Properties predicted by machine learning (not simulated directly).

Compound & Space group & Case & Functional & Remark & Result \\
\hline
Li2BiSbS4 & Pmn2_1 & - & ML-r2SCAN+rVV10 shifted to the HSE06 gap & - & predicted onset above band gap 0.24 eV \\
CsCeSe2F & P2_1/m & - & ML-r2SCAN + SOC & - & r2SCAN gap with the coupling 1.0 eV \\
GeV2MoO10 & P4/n & - & ML-r2SCAN+U & - & Young's modulus 90 GPa \\
Fe4Ag4TeS7 & Cm & - & ML-r2SCAN & - & vibrational free energy (100 K) 27 meV/atom \\
amorphous Ti62Ge20Ta18 oxide & - & - & ML-r2SCAN with HSE06's shift & a learned potential made the glass; this method failed a lab check & refractive index at 633 nm 2.20 \\
MoO2Cl2 & R32 & at 300 K & ML-r2SCAN+U & - & tunnelling percent of conductivity 9 \\
NiAl(110) on NaTaO3(010) (orthorhombic perovskite structure) & - & - & ML-r2SCAN+rVV10 & this method failed a lab check & work of adhesion (at most twice the metal's surface energy) 0.7 J/m² \\
La3P & Pnma & - & ML-r2SCAN+rVV10 & - & interband ε2 (5 eV) 6.4 \\
Zn4Ni9Pd3 & P4/mmm & - & ML-r2SCAN & - & elastic constant (C13) 156 GPa \\
BaMg2As2 & P-3m1 & temp. 300 K & ML-r2SCAN+rVV10 & - & frequency below which heat is carried (90%) 122 cm-1 \\
BaCa3Zr2Ti2O12 & R3m & - & ML-DD-r2SCANH with spin-orbit coupling & - & excess of the least direct gap over the band gap by DD-r2SCANH 0.00 eV \\
Pb2SiAs & P-3m1 & - & ML-r2SCAN & - & absorption of a small sphere in water (400 to 700 nm) 9 μm²/μm³ \\